- stack of two Nb₂NiS₆ monolayers: ML-r²SCAN+rVV10 (remark: this method failed a lab check) W_sep 0.340 J m-2
- stack of two Bi₄Te₃S₃ monolayers: ML-r²SCAN+rVV10 (remark: this method failed a lab check) W_sep 0.283 J m-2